Properties predicted by machine learning for materials that may not exist

ML-r2SCAN gives ScNbO₄ (scandium niobate) (Pnc2, orthorhombic) (at T = 300 K) an ω at 50% κ_ph accumulation of 81.1 cm⁻¹.
ML-r²SCAN+U predicts that Sr₂FeGe₂O₇ (P4̄2₁m, tetragonal) (at T = 300 K) has an ω at 50% κ_ph accumulation of 46.3 cm⁻¹.
ML-r²SCAN+rVV10 predicts that Li₂PrBr₅ (Pnma, orthorhombic) (at T = 300 K) has an ω at 50% κ_ph accumulation of 28.7 cm⁻¹.
ML-r2SCAN gives TcSe2F (C2/m) (at 300 K) an ω at 50% κ_ph accumulation of 54.7 cm⁻¹.
ML-r2SCAN predicts that SrAsP (C2, monoclinic) (at T = 300 K) has an ω at 50% κ_ph accumulation of 46.3 cm⁻¹.
ML-r2SCAN gives Sc3AgSiS7 (P63) (at 300 K) an ω at 50% κ_ph accumulation of 45.9 cm⁻¹.
ML-r2SCAN predicts that NaSrCr₃BO₁₀ (P1̄, triclinic) (at T = 300 K) has an ω at 50% κ_ph accumulation of 51.9 cm⁻¹.
ML-r2SCAN predicts that SbAsS3 (P-1) (at 300 K) has an ω at 50% κ_ph accumulation of 29.7 cm⁻¹.
ML-r²SCAN+rVV10 gives RbLaSiS4 (Pnma) (at 300 K) an ω at 50% κ_ph accumulation of 32.9 cm⁻¹.
ML-r²SCAN+U predicts that Mg₄Ta₉AlCu₄O₃₀ (P3̄m1, trigonal) (at T = 300 K) has an ω at 50% κ_ph accumulation of 50.6 cm⁻¹.
ML-r2SCAN predicts that Sr₃Ga₃Ge₂TaO₁₄ (P321, trigonal) (at T = 300 K) has an ω at 50% κ_ph accumulation of 49.6 cm⁻¹.
ML-r²SCAN+U predicts that CeNi2Bi4HO11 (Immm) (at 300 K) has an ω at 50% κ_ph accumulation of 41.4 cm⁻¹.
ML-r2SCAN predicts that LaNdTe2Cl2O8 (P1) (at 300 K) has an ω at 50% κ_ph accumulation of 39.2 cm⁻¹.
ML-r²SCAN+U gives NiMnTa₄O₁₂ (Cmmm, orthorhombic) (at T = 300 K) an ω at 50% κ_ph accumulation of 69.7 cm⁻¹.
ML-r²SCAN+U predicts that Cr(LaO₄)F (Pbcn, orthorhombic) (at T = 300 K) has an ω at 50% κ_ph accumulation of 50.4 cm⁻¹.
ML-r2SCAN predicts that TmNbO₄ (thulium niobate) (C2/c, monoclinic) (at T = 300 K) has an ω at 50% κ_ph accumulation of 68.2 cm⁻¹.
ML-r2SCAN gives KBaYCd₂S₆ (I4̄, tetragonal) (at T = 300 K) an ω at 50% κ_ph accumulation of 31.1 cm⁻¹.
ML-r2SCAN gives BaRu2O5 (P-3m1) (at 300 K) an ω at 50% κ_ph accumulation of 70.1 cm⁻¹.
ML-r2SCAN predicts that RbErMo₂O₈ (P1, triclinic) (at T = 300 K) has an ω at 50% κ_ph accumulation of 46.0 cm⁻¹.
ML-r²SCAN+rVV10 gives Ba₂OSe (Pmn2₁, orthorhombic) (at T = 300 K) an ω at 50% κ_ph accumulation of 43.6 cm⁻¹.
ML-r2SCAN gives CrIn₂Se₃SO₂ (F4̄3m, cubic) (at T = 300 K) an ω at 50% κ_ph accumulation of 34.2 cm⁻¹.
ML-r2SCAN predicts that Sr₂RaF₆ (Immm, orthorhombic) (at T = 300 K) has an ω at 50% κ_ph accumulation of 46.5 cm⁻¹.
ML-r2SCAN predicts that La₄Hf₃O₁₂ (P1̄, triclinic) (at T = 300 K) has an ω at 50% κ_ph accumulation of 51.7 cm⁻¹.
ML-r²SCAN+rVV10 predicts that RbLiThSe₃ (Cmcm, orthorhombic) (at T = 300 K) has an ω at 50% κ_ph accumulation of 39.7 cm⁻¹.
ML-r²SCAN+rVV10 gives GeAs₄S₈ (F4̄3m, cubic) (at T = 300 K) an ω at 50% κ_ph accumulation of 33.8 cm⁻¹.
ML-r2SCAN predicts that C₁₀H₁₄CoN₈O₂ (C2/m, monoclinic) (at T = 300 K) has an ω at 50% κ_ph accumulation of 50.7 cm⁻¹.
ML-r2SCAN gives Mg2SnZrN4 (I-42m) (at 300 K) an ω at 50% κ_ph accumulation of 79.3 cm⁻¹.
ML-r2SCAN gives Ca₂AlN₂F (Pnma, orthorhombic) (at T = 300 K) an ω at 50% κ_ph accumulation of 93 cm⁻¹.
ML-r2SCAN gives Ca₂NBr (calcium nitride bromide) (R3̄m, rhombohedral) (at T = 300 K) an ω at 50% κ_ph accumulation of 82.8 cm⁻¹.
ML-r²SCAN+rVV10 gives Ra₂LaHf₂InS₁₀ (Cmc2₁, orthorhombic) (at T = 300 K) an ω at 50% κ_ph accumulation of 30.3 cm⁻¹.
ML-r²SCAN+U gives LaCrCO₆ (P4₂nm, tetragonal) (at T = 300 K) an ω at 50% κ_ph accumulation of 61.7 cm⁻¹.
ML-r2SCAN gives Na₄Be₃(AsO₄)₃Br (P4̄3n, cubic) (at T = 300 K) an ω at 50% κ_ph accumulation of 40.5 cm⁻¹.